Machine-learning estimates, not calculations

Formula & Method & Remark & Work of separation W$_{sep}$ [J/m²] \\
\hline
monoclinic MoO$_2$(10$\bar{1}$)/pyroxene-type BiGaO$_3$(010) junction & estimated r²SCAN+rVV10 & this method failed a lab check: work of separation & 0.6 \\
c-BN(110)/rhombohedral Ga$_2$O$_3$(01$\bar{1}$2) junction & estimated r²SCAN+rVV10 & - & 1.2 \\
C49 ZrSi$_2$(010)/cubic SrMg(100) junction & estimated r²SCAN+rVV10 & - & 2.5 \\
Tl(0001) on MgGa2O4(001) (spinel structure) & estimated r²SCAN+rVV10 & this method failed a lab check: a work of adhesion's change between two substrates & 0.5 \\
tetragonal SrGa$_4$(112)/cubic BaMoO$_3$(100) junction & estimated r²SCAN+rVV10 & - & 1.4 \\
cubic Ca(110)/AlB2-type ThNi$_2$(10$\bar{1}$0) junction & estimated r²SCAN+rVV10 & - & 2.9 \\
rhombohedral LaCuO$_3$(10$\bar{1}$4)/cubic LaPt$_2$(110) junction & estimated r²SCAN+rVV10 & - & 3.9 \\
rhombohedral RbLuS$_2$(10$\bar{1}$4)/rhombohedral Sr$_2$NI(10$\bar{1}$4) junction & estimated r²SCAN+rVV10 & - & 1.1 \\
Ccce AuSn4(010) on Pmmn CuTe(001) & estimated r²SCAN+rVV10 & - & 0.4 \\
MoSi2-type TaNi$_2$(001)/rhombohedral LaCuO$_2$(01$\bar{1}$2) junction & estimated r²SCAN+rVV10 & this method failed a lab check: work of separation & 1.9 \\
tetragonal Fe$_2$B(001)/monoclinic Ta$_2$Te$_3$(20$\bar{1}$) junction & estimated r²SCAN+rVV10 & - & 1.3 \\
C2/c LaNbO4(22-1) on P21/m Zn3Mo2O9(001) & estimated r²SCAN+rVV10 & - & 1.2 \\
I-42d ZnGeAs2(101) on F-43m LiAlSi(110) & estimated r²SCAN+rVV10 & - & 1 \\
P21/c TaON(100) on R-3c AlF3(01-12) & estimated r²SCAN+rVV10 & - & 1.7 \\
Pm-3m LaMg(111) on P63mc BeO(11-20) & estimated r²SCAN+rVV10 & this method failed a lab check: work of separation & 0.8 \\
P63/mmc WS2(0001) on Amm2 BaTiO3(100) & estimated r²SCAN+rVV10 & - & 0.5 \\
cubic TaIr$_3$(110)/rock-salt InTe(111) junction & estimated r²SCAN+rVV10 & - & 2.7 \\
Pm-3m TiRu(100) on I4/mmm In(110) & estimated r²SCAN+rVV10 & - & 3.5 \\
CsCl-type YbPd(111)/monoclinic NbAs$_2$(001) junction & estimated r²SCAN+rVV10 & - & 3 \\
hexagonal NbN(10$\bar{1}$0)/tetragonal NbPd$_3$(112) junction & estimated r²SCAN+rVV10 & - & 2.4 \\
cubic Ta$_3$Al$_2$C(100)/γ′-Cu$_3$Al(001) junction & estimated r²SCAN+rVV10 & - & 3.4 \\
Im-3m Mo(110) on Pm-3m MgAu(110) & estimated r²SCAN+rVV10 & - & 3.3 \\
cubic V$_3$Ge(110)/tetragonal Ta$_4$N$_5$(001) junction & estimated r²SCAN+rVV10 & - & 4.2 \\
rhombohedral Ni$_3$S$_2$(10$\bar{1}$1)/cubic PtAl(110) junction & estimated r²SCAN+rVV10 & - & 1.9 \\